Estimates, from a fitted model

Each compound, then its ML-estimated C12 [GPa]
AgHoF₄ = 66
HoB₂Pd₂C = 160
YGa₂Pt₂C = 130
C₁₁.₃Ni₁.₇ = 110
RbTlCdBr₂Cl₂ = 12
Tb2V2O7 = 130
Mn₀.₂Sb₀.₈O₂ = 73
Al₁.₂Cr₀.₈O₃ = 140